Q: What does ML-HSE give for B replacing Pb in PbHfS₃ (space group R3c, rhombohedral) (remark: further charges may be stable)?
A: The transition level above valence band (0/-1) is 1.81 eV.

Q: What does ML-r²SCAN give for crystalline TiNb on amorphous HfO2 (remark: a learned potential made the glass; this method failed a lab check)?
A: The effective work function is 3.68 eV.

Q: What does ML-r²SCAN give for Sc₆SeS₅ (space group C2/m, monoclinic)?
A: The predicted band gap is 0.00 eV.

Task: estimate the ML-r2SCAN with hybrid band edges result for an amorphous Nb₀.₅Tm₀.₅O₁.₂₂N₀.₅₂ gate dielectric on GaN (remark: a learned potential made the glass; this method failed a lab check; 4f levels left out).
Answer: electron barrier 0.45 eV

Q: What does ML-G0W0 with spin-orbit coupling give for Ca₁₂Sb₆TeS₂ (space group I4̄2d, tetragonal)?
A: The predicted band gap is 1.90 eV.

Q: What does ML-r²SCAN give for a dilute Cu solute in fcc In?
A: The heat of solution from its element is 0.72 eV.

Task: estimate the ML-r²SCAN result for amorphous HfSiO₄ with a largely disordered Cu overlayer (remark: a learned potential made the glass).
Answer: unrelaxed work of separation 0.59 J/m²

Task: estimate the ML-r²SCAN result for a-Fe₈₀Ga₈P₁₂ (at.%) (remark: a learned potential made the glass).
Answer: formation energy -0.04 eV/atom

Task: estimate the ML-r²SCAN result for La₄CoZn (space group P1̄, triclinic).
Answer: bulk modulus 33.4 GPa

Q: What does ML-r²SCAN give for the (10-13) surface of TiVAl4B12 (space group P6/mmm)?
A: The work function is 4.45 eV.

Task: estimate the ML-r2SCAN+rVV10 result for melt-quenched amorphous HfO₂–La₂O₃–SiO₂ (81.1 mol% HfO₂, 11.1 mol% La₂O₃, 7.8 mol% SiO₂) (remark: a learned potential made the glass).
Answer: formation energy -3.71 eV/atom

Task: estimate the ML model of the study of adsorption in HSE06+D4 (starting from r2SCAN's structures) result for the (210) surface of SrO (space group Fm-3m).
Answer: adsorption energy of F by HSE06+D4 0.18 eV

Task: estimate the ML-DD-RSH-CAM with spin-orbit coupling result for CdAs₂O₄ (space group P2₁/c, monoclinic).
Answer: predicted band gap 5.80 eV

Q: What does ML-HSE06 + SOC give for InAs/Ga₀.₃₇₅In₀.₆₂₅As, strained to GaSb (110) (remark: this method failed a lab check)?
A: The electron barrier from the first layer into the second is -0.10 eV.

Q: What does ML-r²SCAN give for amorphous Y40Si30Ta30 oxynitride with 28% N (remark: a learned potential made the glass)?
A: The formation energy is -2.70 eV/atom.

Q: What does ML-r2SCAN+rVV10 give for melt-quenched amorphous La₂O₃–SiO₂–HfO₂ (80.2 mol% La₂O₃, 12.6 mol% SiO₂, 7.2 mol% HfO₂) (remark: a learned potential made the glass)?
A: The density is 6.20 g/cm³.

Task: estimate the ML-r2SCAN+U and HSE06 result for SrBiF₅ (space group P1, triclinic).
Answer: static dielectric constant 15.0

Q: What does ML-r2SCAN+rVV10 give for the (101̄3) surface plane of Pb₃Bi₂S₆ (space group P3₁12, trigonal)?
A: The surface energy is 0.45 J/m².

Q: What does ML-HSE give for the (100) surface of AgAsOSe (space group P21) (from the bulk band edges)?
A: The ionization energy is 5.69 eV.

Task: estimate the ML-r2SCAN+rVV10 with HSE06 band edges result for Ca(001) on KBr(001) (rock salt structure).
Answer: electron barrier 0.71 eV

Task: estimate the ML-r²SCAN result for the (100) surface plane of RbAl₃ (space group I4̄m2, tetragonal).
Answer: work function 2.98 eV

Q: What does ML-r2SCAN+rVV10 with HSE06 band edges give for I4/mmm VNi3(101) on Fm-3m PrN(100) (remark: this method failed a lab check; 4f levels left out)?
A: The electron barrier is -0.43 eV.

Task: estimate the ML-r2SCAN+rVV10 result for melt-quenched amorphous In₂O₃–HfO₂–GeO₂ (66.7 mol% In₂O₃, 26.7 mol% HfO₂, 6.7 mol% GeO₂) (remark: a learned potential made the glass).
Answer: formation energy -2.13 eV/atom

Task: estimate the ML-r2SCAN with HSE06 band edges result for the Ge(001)–TiSb₂ interface (remark: this method failed a lab check).
Answer: electron barrier 0.54 eV